Predictions of a model fitted to DFT for known or invented materials (not first-principles results).

At the ML-r2SCAN level, GaP(001) covered by ScPd shows a γ$_{int}$ of -0.1 J m-2.
At the ML-r2SCAN level, dilute-limit Sn incorporation in cubic manganese [P4$_{1}$32, #213] shows a solution energy relative to the elemental solute of -0.1 eV.
At the ML-r2SCAN with HSE06's shift level, a-Se$_{74}$Si$_{17}$Sb$_{9}$ (remark: a learned potential made the glass; this method failed a lab check) shows an estimated E$_{g}$ (Tauc) of 1.7 eV.
At the ML-r2SCAN+rVV10 level, orthorhombic BaSiO$_{3}$(001) grown on zinc-blende BeTe(100) (remark: this method failed a lab check) shows an interface separation energy of 1.2 J m-2.
According to ML-r2SCAN+U+rVV10, tetragonal Li$_{2}$Mn$_{2}$TlZnF$_{15}$ [I4$_{1}$/a, #88] has a hole effective mass of 14 mₑ.
At the ML-rev-vdW-DF2 level, tetragonal BaSrInO$_{3}$Cl [P4/nmm, #129] shows a ΔE$_{f}$ of -2.5 eV/atom.
At the ML-HSE06 + spin-orbit coupling level, the Mg$_{0.1875}$Cd$_{0.0625}$Zn$_{0.75}$O/In$_{0.3125}$Al$_{0.625}$Ga$_{0.0625}$N heterojunction (substrate: ZnO(10$\bar{1}$0)) (remark: this method failed a lab check) shows a barrier height for holes going from Mg$_{0.1875}$Cd$_{0.0625}$Zn$_{0.75}$O to In$_{0.3125}$Al$_{0.625}$Ga$_{0.0625}$N of 0.0 eV.
At the ML-r2SCAN with HSE06 band edges level, Nb$_{La}$ in monoclinic lanthanum niobate [C2/c, #15] (remark: further charges may be stable) shows an acceptor ionization energy (0/-) of 4.6 eV.